Rough figures, taken from calculations and perturbed at random.

Estimated binding energy Eb for neutral defects (energy released on pairing) for a Nb–N defect pair (Nb_W–N_Se) in 2H-WSe2 (approximate HSE06 hybrid DFT): about 0.31 eV.
Result for a Sc–Sc defect pair (Sc_Ga–Sc_Ga) in wurtzite GaN, approximate HSE06 hybrid DFT level, binding energy Eb for neutral defects (energy released on pairing): 0.49 eV.
Estimated binding energy Eb for neutral defects (energy released on pairing) for a Si–Be defect pair (Si_B–Be_B) in h-BN (P6_3/mmc, no. 194) (approximate HSE06 hybrid DFT): 4.20 eV.
Applied to a Ga–Al defect pair (Ga_Si–Al_Si) in diamond cubic Si (Fd-3m, no. 227), approximate HSE06 hybrid DFT gives the binding energy Eb for neutral defects (energy released on pairing) as about 1.04 eV.
For the binding energy Eb for neutral defects (energy released on pairing) of a vacancy–La defect pair (V_O–La_Zr) in m-ZrO2, approximate HSE06 hybrid DFT yields 3.93 eV.
Here the binding energy Eb for neutral defects (energy released on pairing) for a Zn–Ge defect pair (Zn_Al–Ge_Al) in α-Al2O3 (R-3c, no. 167) is given by approximate HSE06 hybrid DFT as 5.72 eV.
What does approximate HSE06 hybrid DFT give for the binding energy Eb for neutral defects (energy released on pairing) of a C–B defect pair (C_Si–B_Si) in 4H-SiC? about 0.35 eV.
Result for B on Ge's site next to interstitial F in diamond-cubic Ge (Fd-3m), approximate HSE06 hybrid DFT level, binding energy Eb for neutral defects (energy released on pairing): about 1.1 eV.
Q: What is the approximate HSE06 hybrid DFT binding energy Eb for neutral defects (energy released on pairing) for a Li–Ga defect pair (Li_i–Ga_Si) in diamond cubic Si (Fd-3m, no. 227)? A: about 1.53 eV.
The binding energy Eb for neutral defects (energy released on pairing) that approximate HSE06 hybrid DFT assigns to a Li–C defect pair (Li_i–C_As) in zinc-blende GaAs is 1.43 eV.
Modelling Ca on La's site next to F on O's site in rhombohedral LaAlO3 (R-3c) with approximate HSE06 hybrid DFT, one finds that the binding energy Eb for neutral defects (energy released on pairing) is about 5.6 eV.
The binding energy Eb for neutral defects (energy released on pairing) for a Zr–Ca defect pair (Zr_Ga–Ca_Ga) in monoclinic Ga2O3, according to approximate HSE06 hybrid DFT, is 4.00 eV.
